Estimates for ideal, clean interfaces

With ML-r2SCAN+rVV10, we obtain for I41/amd Sn(101) on P63/mmc Ru2B3(10-11) a work of separation (WoS) of 2.3 J/m2.
Calculations on Pm-3m RuAl(110) on Cmcm YGe(010) with ML-r2SCAN+rVV10 yield a work of separation (WoS) of 3.3 J/m2.
Calculations on a SnO₂(100)/Si₂N₂O(110) junction with ML-r2SCAN+rVV10 yield a work of separation (WoS) of 2.1 J/m2.
With ML-r2SCAN+rVV10, we obtain for a ScNiBi(110)/LaCrO₃(100) junction a work of separation (WoS) of 1.8 J/m2.
With ML-r2SCAN+rVV10, we obtain for a Cu₃Al(100)/CaNb₂O₄(011) junction (remark: this method failed a lab check: work of separation) a work of separation (WoS) of 1.8 J/m2.
With ML-r2SCAN+rVV10, we obtain for Ni(001) on spinel-type ZnGa₂O₄(001) (remark: this method failed a lab check: a work of adhesion's change between two substrates) an interfacial cleavage energy of 1.7 J/m2.
Calculations on a ThNi₂(0001)/RbTmO₂(10-14) junction with ML-r2SCAN+rVV10 (remark: this method failed a lab check: work of separation) yield a work of separation (WoS) of 1.5 J/m2.
Calculations on Pb(111) on delafossite-type PtCoO₂(11−20) with ML-r2SCAN+rVV10 (remark: this method has passed no lab check, and failed one on pairs that react) yield an interfacial cleavage energy of 1.7 J/m2.
Calculations on R-3m PtCoO2(01-12) on Fm-3m GeTe(110) with ML-r2SCAN+rVV10 (remark: this method failed a lab check: work of separation) yield a work of separation (WoS) of 1.1 J/m2.
With ML-r2SCAN+rVV10, we obtain for a BaMoO₃(111)/AlInP₂(100) [zincblende (110)] junction (remark: this method failed a lab check: work of separation) a work of separation (WoS) of 1.9 J/m2.
Calculations on a Ti₃Al(0001)/NdGa₂(0001) junction with ML-r2SCAN+rVV10 yield a work of separation (WoS) of 3.2 J/m2.
Calculations on Fd-3m Ca2Nb2O7(110) on P2/c ScTaO4(110) with ML-r2SCAN+rVV10 yield a work of separation (WoS) of 1.1 J/m2.
With ML-r2SCAN+rVV10, we obtain for a ZrN(100)/BaSnF₆(10-10) junction (remark: this method failed a lab check: work of separation) a work of separation (WoS) of 1.5 J/m2.
With ML-r2SCAN+rVV10, we obtain for a WO₃(001)/ZnGa₂Te₄(100) junction a work of separation (WoS) of 0.2 J/m2.
Calculations on Li(110) on Al₂O₃(01−12) (corundum type) with ML-r2SCAN+rVV10 (remark: this method failed a lab check: a work of adhesion's change between two substrates) yield an interfacial cleavage energy of 1.2 J/m2.
With ML-r2SCAN+rVV10, we obtain for a V₃Sn(111)/Gd₂BiO₂(101) junction a work of separation (WoS) of 2.5 J/m2.
Calculations on a TiSi₂(111) [Fddd]/TaN(10-10) [P-6m2] junction with ML-r2SCAN+rVV10 yield a work of separation (WoS) of 1.5 J/m2.
Calculations on a HfTe₂(0001)/NbAs₂(20-1) junction with ML-r2SCAN+rVV10 yield a work of separation (WoS) of 0.4 J/m2.
With ML-r2SCAN+rVV10, we obtain for a CdSiAs₂(110)/KN₃(112) junction a work of separation (WoS) of 0.4 J/m2.
With ML-r2SCAN+rVV10, we obtain for an AlB2-type YSi₂(10-10)/LaH₂(110) junction a work of separation (WoS) of 1.4 J/m2.
With ML-r2SCAN+rVV10, we obtain for a Ta₂Ni(110)/V₂C(010) junction a work of separation (WoS) of 5.6 J/m2.
Calculations on I4/mmm TiAl3(101) on Pnma Ca2Ge(001) with ML-r2SCAN+rVV10 (remark: this method failed a lab check: work of separation) yield a work of separation (WoS) of 1.6 J/m2.
Calculations on Imm2 SrSi6N8(010) on I4/mmm Dy2O2Te(102) with ML-r2SCAN+rVV10 yield a work of separation (WoS) of 1.3 J/m2.
With ML-r2SCAN+rVV10, we obtain for a Hf₅Si₃(10-10)/MnF₂(100) junction (remark: this method failed a lab check: work of separation) a work of separation (WoS) of 2.5 J/m2.
With ML-r2SCAN+rVV10, we obtain for P-3m1 BaMg2Sb2(10-11) on I41/amd LuVO4(100) a work of separation (WoS) of 0.6 J/m2.
With ML-r2SCAN+rVV10, we obtain for Fd-3m C(111) on R-3m RbPrSe2(0001) a work of separation (WoS) of 0.6 J/m2.
With ML-r2SCAN+rVV10, we obtain for R-3m RbHoO2(10-11) on P-3m1 La2O3(0001) a work of separation (WoS) of 0.8 J/m2.
Calculations on Ba(110) on K2NiF4-type Sr₂TiO₄(001) with ML-r2SCAN+rVV10 (remark: this method failed a lab check: a work of adhesion's change between two substrates) yield an interfacial cleavage energy of 0.7 J/m2.
With ML-r2SCAN+rVV10, we obtain for Fm-3m HfN(100) on Fm-3m Cs2ZrCl6(100) (remark: this method failed a lab check: work of separation) a work of separation (WoS) of 0.3 J/m2.
With ML-r2SCAN+rVV10, we obtain for a WTe₂(001)/Mo₂N(001) junction a work of separation (WoS) of 1.3 J/m2.
Calculations on Fm-3m Au(110) on P213 RhSi(110) with ML-r2SCAN+rVV10 yield a work of separation (WoS) of 2.5 J/m2.
Calculations on Pnma Ru2Si(010) on Pnma Ca3SiO(001) with ML-r2SCAN+rVV10 (remark: this method failed a lab check: work of separation) yield a work of separation (WoS) of 1.8 J/m2.